Learned estimates of DFT results (not simulated directly).

According to ML-DFT-r2SCAN, Ga2Y5Se3N5 in P4_2/m, tetragonal has a distance to the next conduction band of 0.11 eV.
According to ML-DFT-r2SCAN, Na2Zr(PO4)2 in P-3 has a distance to the next conduction band of 0.04 eV.
At the ML-r²SCAN+rVV10 level, C8H32N4O16P4 in P-1 shows a distance to the next conduction band of 0.91 eV.
According to ML-r²SCAN+rVV10, PdFr2Te2 in Immm, orthorhombic has a distance to the next conduction band of 2.29 eV.
At the ML-DFT-r2SCAN level, SnZn2SiP4 in I-4, tetragonal shows a distance to the next conduction band of 0.07 eV.
According to ML-DFT-r2SCAN, SnMnCu2S4 in I-42m, tetragonal has a distance to the next conduction band of 1.61 eV.
At the ML-r²SCAN+rVV10 level, Bi3InBa3 in Cmce, orthorhombic shows a distance to the next conduction band of 0.17 eV.
According to ML-DFT-r2SCAN, K2CeY2Zr2O10 in I4/mmm has a distance to the next conduction band of 0.04 eV.